Surrogate-model predictions

ML-predicted r2SCAN+rVV10 run on orthorhombic Ca2SnO4(010)/rhombohedral InF3(01-12) junction finished: work of separation = 1.67 J/m²
ML-predicted r2SCAN+rVV10 run on rhombohedral Bi4Se3(0001)/cubic AuZn(111) junction finished: work of separation = 0.98 J/m²
ML-predicted r2SCAN+rVV10 run on Fm-3m LiF(100) on P21/m Bi2In4S9(100) finished: work of separation = 0.18 J/m²
ML-predicted r2SCAN+rVV10 run on bcc Cs(111)/hexagonal CdS(0001)A junction (remark: this method failed a lab check: work of separation) finished: work of separation = 1.08 J/m²
ML-predicted r2SCAN+rVV10 run on rhombohedral RbSmS2(10-14)/foordite SnNb2O6(100) junction finished: work of separation = 0.43 J/m²
ML-predicted r2SCAN+rVV10 run on Imm2 SrSi6N8(010) on R3m KNO3(11-20) finished: work of separation = 0.94 J/m²
ML-predicted r2SCAN+rVV10 run on Li(110)/InTaO4(−111) (wolframite structure) interface (remark: this method failed a lab check: a work of adhesion's change between two substrates) finished: work of separation = 2.51 J/m²
ML-predicted r2SCAN+rVV10 run on cubic SrHg(111)/tetragonal WSi2(001) junction finished: work of separation = 1.9 J/m²
ML-predicted r2SCAN+rVV10 run on Im-3m Ta(110) on Pmn21 Cu2HgSiSe4(110) (remark: this method failed a lab check: work of separation) finished: work of separation = 2.55 J/m²
ML-predicted r2SCAN+rVV10 run on Y(0001)/Zr-ended CaZrO3(010) (orthorhombic perovskite structure) interface (remark: this method failed a lab check: a work of adhesion's change between two substrates) finished: work of separation = 1.91 J/m²
ML-predicted r2SCAN+rVV10 run on orthorhombic PdSi(111)/hexagonal MoS2(0001) junction (remark: this method failed a lab check: work of separation) finished: work of separation = 0.77 J/m²
ML-predicted r2SCAN+rVV10 run on hexagonal Dy(10-11)/delafossite PtCoO2(01-12) junction finished: work of separation = 4.14 J/m²
ML-predicted r2SCAN+rVV10 run on Ag(001)/InTaO4(−111) (wolframite structure) interface (remark: this method failed a lab check: a work of adhesion's change between two substrates) finished: work of separation = 0.82 J/m²
ML-predicted r2SCAN+rVV10 run on orthorhombic Ir3Si4(100)/tetragonal TiAl3(001) junction finished: work of separation = 3.56 J/m²
ML-predicted r2SCAN+rVV10 run on tetragonal Fe2B(001)/orthorhombic ZnSiN2(010) junction (remark: this method failed a lab check: work of separation) finished: work of separation = 3.19 J/m²
ML-predicted r2SCAN+rVV10 run on tetragonal Ba3SiO5(112)/rhombohedral RbSmO2(10-14) junction finished: work of separation = 0.59 J/m²